Surrogate-model predictions for materials that may not exist (not calculations):

Formula, Space group, Case, Theory, Remark, Result
GaAlAs2, I-42d, Zr on As's site, "an ML model of the study of a defect (r2SCAN+rVV10, against HSE06's band edges)", further charges may be stable, "defect's formation energy in mid-gap, under the growth that favours it 3.4 eV"
Mg5Au6Zn, Immm, (001) surface, ML-RPBE, -, adsorption energy of H by RPBE 0.2 eV
amorphous Ti23.4Ba14.9Al2O49.5N10.1, -, -, ML-r2SCAN+rVV10, a learned potential made the glass, density 4.5 g/cm³
Ra2MgC6O6N6, R-3, O on N's site, ML-r2SCAN with HSE06 band edges, further charges may be stable, transition level above valence band (+1/0) 4.1 eV
BaPd5Zn3, No. 63, -, ML-r2SCAN meta-GGA, -, resistivity at 300 K 17 μΩ cm
Zr5ZnH3, P63/mcm, -, ML-r2SCAN meta-GGA, without LO-TO splitting, highest zone-center phonon frequency 900 cm⁻¹
Ti3C2N, No. 71, -, ML-r2SCAN meta-GGA, -, predicted band gap 0.0 eV
Nb2Fe3Rh, P63/mmc, (21-30) surface, ML-RPBE, -, adsorption energy of CO by RPBE -2.0 eV
SrTiN2, No. 129, "aluminum incorporated on the titanium sublattice (AlTi), in the growth limit that most favours this defect", ML-r2SCAN with HSE06 band edges, further charges may be stable, formation energy with Fermi level in mid gap 1.3 eV
yttrium disulfide(100) slab, No. 205, -, ML-r2SCAN meta-GGA, -, ionization potential 5.6 eV
Ti4V3TcC8, R-3m, -, ML-r2SCAN meta-GGA, -, mean linear thermal expansion at 300 K 7 ppm/K
Hg3Cd4S6I2, No. 8, -, ML-r2SCAN meta-GGA, -, formation energy -0.5 eV per atom
CaAl2Se2Po2, Cccm, at 300 K, ML-r2SCAN meta-GGA, -, isotopically pure lattice thermal conductivity 1.0 W/(m K)
Cu2MgGeTe4, I-4, (110) surface, ML-r2SCAN meta-GGA, -, surface energy 0.4 J/m²
ZnTe2O5, C2/c, "(100) surface, from the bulk band edges", ML-r2SCAN meta-GGA, -, ionization potential 5.8 eV
SrPtF6(01-18) slab, No. 166, -, ML-r2SCAN meta-GGA, -, surface energy 0.4 J/m²
1L-MoS2/Cu (110), -, -, ML-r2SCAN+rVV10, -, unrelaxed work of separation 1.1 J/m²
SrY3In2(140) slab, No. 26, -, ML-RPBE, -, adsorption energy of H by RPBE -1.0 eV
Ca2AgNi2V2O8(PO4), No. 14, -, ML-r2SCAN+U, -, bulk modulus 106 GPa
CuAuO3, No. 12, -, ML-r2SCAN meta-GGA, -, shear modulus 27 GPa
"amorphous Ge-Se-Sb (45 at.% Se and 9 at.% Sb, balance Ge)", -, -, ML-r2SCAN with HSE06's shift, a learned potential made the glass; this method failed a lab check, predicted Tauc gap 0.7 eV
ZnIn2Se4 (001)/GeAsSe (001) junction, -, -, ML-r2SCAN+rVV10 with HSE06 band edges, -, valence offset (film less substrate) 0.8 eV
"amorphous Fe-Co-P-Zr (15 at.% Co, 8 at.% P and 7 at.% Zr, balance Fe)", -, -, ML-r2SCAN meta-GGA, a learned potential made the glass; the modulus is about 15% above a fully relaxed glass's, Young's modulus 141 GPa
V2B3 on c-BN(001), -, -, ML-r2SCAN meta-GGA, -, interface energy 4.5 J/m²